Surrogate-model predictions

1. alpha-quartz SiO2 (P3221), Sc_Si-F_i complex: ML-predicted HSE06 binding energy of the pair in charge state -2 -0.43 eV
2. c-Si, Ag on Si's site next to interstitial Be: ML-estimated HSE06 binding energy in the neutral charge state 1.58 eV
3. zinc-blende SiGe, Ru_Ge substitution paired with the Ge vacancy, an ordered alloy: ML-estimated HSE06 pair binding energy for a Fermi level at the valence band's top 0.59 eV
4. rock-salt MgO, +1 state of vacancy-mediated As_Mg (V_Mg partner): ML-r2SCAN migration energy 3.02 eV
5. wurtzite GaN (P63mc), Si_Ga-V_N complex: ML-predicted HSE06 (remark: shallow levels aren't counted) transition level above valence band (+1/0) 2.63 eV
6. monoclinic HfO2, Cd on the Hf site next to Te on the O site: estimated HSE06 binding energy (attraction positive) for Cd_Hf(-2) + Te_O(+2) → Cd_Hf–Te_O(0) 2.17 eV
7. β-Si3N4, C_Si-Zr_Si complex: ML-HSE06 pair binding energy at total charge -4 1.23 eV
8. monoclinic ZrO2 (P21/c), W on the Zr sublattice in the first coordination shell of an extra N atom between lattice sites: estimated HSE06 association energy for W_Zr(-1) + N_i(-2) → W_Zr–N_i(-3) 0.17 eV
9. wurtzite AlN (P63mc), Mn in place of one Al atom beside substitutional Li on the Al sublattice: ML-HSE06 (remark: shallow levels aren't counted) CBM-referenced depth of ε(0/-1) 3.86 eV
10. bulk hexagonal BN, substitutional C on the N site adjacent to Sn occupying one B site: ML-predicted HSE06 complex binding energy, C_N(-1) + Sn_B(-1) → C_N–Sn_B(-2) -0.37 eV
11. 4H-SiC, Ta atom occupying a C site beside substitutional Pt on the Si sublattice: ML-estimated HSE06 binding energy (positive if they attract) (Pt_Si(-1) + Ta_C(+1) → Pt_Si–Ta_C(0)) 1.66 eV
12. bulk 2H-WSe2, S substituting for Se beside Li substituting for W: estimated HSE06 binding energy of the complex formed via Li_W(-3) + S_Se(0) → Li_W–S_Se(-3) 0.2 eV
13. theta-Al2O3, first-neighbour pair formed by substitutional Cl on the O site and a single Si atom replacing Al: ML-HSE06 energy released by the reaction Cl_O(+1) + Si_Al(+1) → Cl_O–Si_Al(+2) -0.64 eV
14. GeO2 (P42/mnm), C migration by the vacancy mechanism, rutile, on O's site, paired with a vacancy of O, charge 0: estimated HSE06 migration energy 2.83 eV
15. wurtzite ZnO (P63mc), one Br atom in place of a host O atom immediately neighbouring substitutional Mg on the Zn site: ML-HSE06 complex binding energy, Br_O(+1) + Mg_Zn(0) → Br_O–Mg_Zn(+1) -0.09 eV
16. ceria (CeO2) (Fm-3m), Cd on Ce's site next to Si on O's site: ML-estimated HSE06 (remark: shallow levels aren't counted) position of the +2/0 level above the VBM 2.49 eV
17. ZnTe (F-43m), migration of interstitial Mn, zinc-blende, charge +3: ML-HSE06 diffusion barrier 0.88 eV
18. hexagonal La2O3, complex of a K interstitial and an O interstitial: ML-HSE06 binding energy of the neutral pair 2.63 eV
19. diamond, interstitial W with charge +1: ML-estimated HSE06 migration energy 3.24 eV
20. anatase TiO2, extra C atom between lattice sites and a vacancy left by a missing Ti atom on neighbouring sites: ML-predicted HSE06 binding energy in the neutral charge state 9.26 eV
21. sinoite (Si2N2O), As on N's site next to interstitial Li: estimated HSE06 (remark: shallow levels aren't counted) transition level above valence band (+2/+1) 0.5 eV
22. cubic AlAs, S on As's site next to a vacancy of As: ML-estimated HSE06 (remark: shallow levels aren't counted) ε(+2/0) measured down from the conduction band edge 1.19 eV
23. bixbyite Y2O3, As on the Y sublattice as a nearest neighbour of the Zn-on-Y substitution: surrogate HSE06 energy gain upon As_Y(+2) + Zn_Y(+1) → As_Y–Zn_Y(+3) 0.51 eV
24. LaAlO3, Fe interstitial carrying total charge 0, rhombohedral: ML-r2SCAN migration barrier 1.19 eV
25. zinc-blende GaAs, Y-on-Ga substitution immediately neighbouring the Sn-on-Ga substitution: ML-predicted HSE06 pair binding energy at total charge +1 -0.01 eV
26. bixbyite Sc2O3, nearest-neighbour pair of one Cu atom in an interstitial position and substitutional Na on the Sc site: ML-estimated HSE06 binding energy (positive if they attract) (Na_Sc(0) + Cu_i(+2) → Na_Sc–Cu_i(+2)) 0.76 eV
27. InGaZnO4 (P2/m), substitutional Ga on the Zn site directly beside an empty Ga lattice site, an ordered alloy: ML-HSE06 binding energy of the pair in charge state +1 0.3 eV
28. zinc-blende InP, C_i interstitial next to interstitial P: ML-estimated HSE06 binding energy, neutral complex from neutral partners 1.84 eV
29. diamond-cubic Ge (Fd-3m), single F interstitial as a nearest neighbour of a single N atom replacing Ge: surrogate HSE06 binding energy evaluated at mid-gap 1.06 eV
30. In0.5Ga0.5As, with In and Ga in alternate (001) planes (the real alloy is mostly random), one N atom in place of a host As atom next to Si on the Ga sublattice: surrogate HSE06 defect-pair binding energy for N_As(0) + Si_Ga(+1) + 2 e⁻ → N_As–Si_Ga(-1) 0.06 eV
31. beta-Ga2O3 (C2/m), beryllium in place of one gallium atom paired with niobium on the gallium site: surrogate HSE06 association energy for Be_Ga(-1) + Nb_Ga(0) → Be_Ga–Nb_Ga(-1) 0.15 eV
32. rutile SnO2 (P42/mnm), Cu on the Sn sublattice as a nearest neighbour of Ga occupying one O site: surrogate HSE06 binding energy (positive if they attract) (Cu_Sn(-2) + Ga_O(+1) → Cu_Sn–Ga_O(-1)) 3.83 eV